Estimates, from a fitted model

For each compound: ML-estimated static relative permittivity; ML-estimated heat of formation [eV/atom]; ML-estimated volume modulus [GPa]
Ca4Ta2O9 = 15, -3.4, 130
K2S3C = 7.0, -0.8, 15
SmHfF7 = 7.0, -4.2, 47
Cs4Ti3Se14 = 11, -1.0, 16
PrI3O12 = 9, -0.79, 48
ordered Sn0.5Si0.5O2 = 9, -2.5, 130
orthorhombic Sr1.6Zn0.4Sb2O7 (space group Imma, #74) = 14, -2.3, 150
BaGeMoO6 = 13, -2.4, 75
SrZrSi3O9 = 8, -3.4, 120
SrEuRu2O6 = 23, -2.2, 180
ZnCu3H6Br2O6 (space group R-3m) = 7.1, -1.0, 46
Mn5Se4Br2O12 = 10, -1.4, 49
Mg2.69Be0.8Y0.01Sb2 = 22, -0.37, 44
CaW0.93Mo0.07O4 = 11, -2.8, 80
Li2Mo2O7 = 9, -2.1, 40
NdGdZn2As2O2 = 23, -2.0, 80